Estimates for ideal, clean interfaces

We ran ML-r2SCAN+rVV10 on Pm-3m LuPd(111) on P-3m1 PtSe2(0001) and found that its ideal work of separation (W_sep) is 2.3 J/m2.

When hexagonal tantalum disulfide (0001) covered by tetragonal Ti4O5(100) is calculated with ML-r2SCAN+rVV10, the ideal work of separation (W_sep) is 2 J/m2.

We ran ML-r2SCAN+rVV10 on cubic cadmium telluride (111)B covered by tetragonal Ir3Si(101) (remark: this method failed a lab check: work of separation) and found that its ideal work of separation (W_sep) is 1.8 J/m2.

When orthorhombic Y3TaO7(100) covered by cubic yttrium dititanate (110) is calculated with ML-r2SCAN+rVV10, the ideal work of separation (W_sep) is 2.5 J/m2.

We ran ML-r2SCAN+rVV10 on Im-3m Na(100) on Pm-3m YbPd(111) and found that its ideal work of separation (W_sep) is 1.2 J/m2.

We ran ML-r2SCAN+rVV10 on monoclinic LiTa3O8(010) covered by hexagonal vanadium aluminum carbide (0001) (remark: this method failed a lab check: work of separation) and found that its ideal work of separation (W_sep) is 2.6 J/m2.

We ran ML-r2SCAN+rVV10 on P3121 Se(10-10) on I41/amd HfSiO4(110) and found that its ideal work of separation (W_sep) is 0.3 J/m2.

We ran ML-r2SCAN+rVV10 on cubic copper disulfide (110) covered by trigonal titanium ditelluride (0001) and found that its ideal work of separation (W_sep) is 0.3 J/m2.

We ran ML-r2SCAN+rVV10 on trigonal SrZn2P2(0001) covered by trigonal lanthanum oxysulfide (0001) and found that its ideal work of separation (W_sep) is 1.6 J/m2.

We ran ML-r2SCAN+rVV10 on hexagonal hafnium(0001) covered by hexagonal Zr2InN(0001) and found that its ideal work of separation (W_sep) is 4.1 J/m2.

We ran ML-r2SCAN+rVV10 on tetragonal Cu2ZnGeTe4(001) covered by cubic cobalt(II) oxide (100) and found that its ideal work of separation (W_sep) is 1 J/m2.

When I4/mcm Ta2B(101) on I-42d SiO2(101) is calculated with ML-r2SCAN+rVV10 (remark: this method failed a lab check: work of separation), the ideal work of separation (W_sep) is 2.9 J/m2.